Task: estimate the ML-DFT-r2SCAN result for melt-quenched amorphous WO3-In2O3 (molar ratio 90.1:9.9) (remark: a learned potential made the glass).
Answer: static dielectric constant 10.7

Q: What does ML-r2SCAN+U give for AlFeZnO4 (P21, no. 4)?
A: The mean electron effective mass is 22.4 electron masses.

Q: What does ML-r2SCAN with HSE06 band edges give for K on O's site in K2Ce(NO3)6 (P21/c) (remark: further charges may be stable)?
A: The transition level above valence band (0/-1) is 2.90 eV.

Q: What does ML-DFT-r2SCAN give for a neutral La vacancy in LiLa3Eu2Ag3As6 (P31m) (La-rich)?
A: The formation energy is 5.81 eV.

Q: What does ML-r2SCAN+rVV10 with HSE06 band edges give for Se on Cd's site in Cd3TeSe2 (Cc) (remark: further charges may be stable)?
A: The transition level above valence band (0/-1) is 1.33 eV.

Task: estimate the ML-DFT-r2SCAN result for BSbO4 (I-4, no. 82).
Answer: electronic permittivity by r2SCAN 2.91

Q: What does ML-DFT-r2SCAN give for the interface between Mn3Co and a-HfO2 (remark: a learned potential made the glass)?
A: The unrelaxed work of separation is 2.70 J/m².

Q: What does ML-r2SCAN+rVV10 give for P63/m Nb3S4(11-20) on Fm-3m NdS(100) (remark: this method failed a lab check)?
A: The work of separation is 1.35 J/m².

Q: What does ML-DFT-r2SCAN give for ZnO(000-1) with a LaSi2 overlayer?
A: The interface energy is -4.02 J/m².

Task: estimate the ML-DFT-r2SCAN result for Nb2LiO4N (Cmcm, no. 63) (remark: without LO-TO splitting).
Answer: highest zone-center phonon frequency 937 cm⁻¹

Q: What does ML-DFT-HSE06 give for SnIn2S4 (Cccm, no. 66)?
A: The electronic permittivity is 8.0.

Task: estimate the ML-DFT-r2SCAN result for crystalline W3Ta on amorphous HfSiO4 (remark: a learned potential made the glass).
Answer: unrelaxed work of separation 2.14 J/m²

Task: estimate the ML-r2SCAN and HSE06 result for PuO5Se (C2/c, no. 15).
Answer: static dielectric constant 8.9

Q: What does ML-r2SCAN with HSE06 band edges give for a Sm_{Zn} center in zinc pyroarsenate (C2/c, no. 15) (at the defect's most favorable μ limit) (remark: further charges may be stable)?
A: The formation energy with Fermi level in mid gap is 0.92 eV.

Task: estimate the ML-r2SCAN, quasi-harmonic to first order result for In2Cd3Y6Te12Se3 (P-1, no. 2).
Answer: mean linear thermal expansion at 300 K by r2SCAN 8.9 10⁻⁶/K

Q: What does ML-r2SCAN+rVV10 with HSE06 band edges give for a cubic CaS(100)/trigonal La2O3(01-11) heterostructure?
A: The valence offset (film less substrate) is 1.05 eV.